At the ML-r2SCAN+rVV10 level, Pbcn BiVO4(010) on Fm-3m GeTe(110) shows an interface dipole Δ of 0.16 eV.
According to ML-r2SCAN, Ag1 Hf1 Ir1 Ru1 (F4̄3m) has a transverse sound velocity of 2.21 km s⁻¹.
According to ML-r2SCAN, Co2 La1 P5 Sc7 (P4/nmm) has a volume per atom of 18.4 Å^3/atom.
According to ML-r2SCAN shifted to the HSE06 gap, CdIrF6 (R-3) has an α_dir(589 nm) of 0.2 per μm.
At the ML-r2SCAN level, Fe3 Ga4 Pd12 Zn1 (C222₁) shows a stiffness coefficient c66 of 69.6 GPa.
According to ML-r2SCAN, Sc2In2N3 (P-3m1) has an ε_2 at 3 eV excluding the intraband (Drude) term of 7.8.
At the ML-r2SCAN level, Y3Mg7Al2 (R-3m) shows a lowest plasma frequency ω_p of 3.11 eV.
According to ML-r2SCAN+rVV10 with HSE06 band edges, La₂Zr₂O₇(110) (Fd3̄m)/BaB₂Se₆(001) (Cmce) has a conduction band offset E_c(La₂Zr₂O₇) − E_c(BaB₂Se₆) of 1.83 eV.